CaGa$_4$O$_7$ [P321] by ML-r2SCAN meta-GGA -> static dielectric constant κ 11.4
CuAlAt$_4$ [I$\bar{4}$], substitutional N impurity at the Al site (N$_{\mathrm{Al}}$) by ML-r2SCAN with HSE06 band edges (remark: further charges may be stable) -> (0/−) charge transition level above the VBM 1.07 eV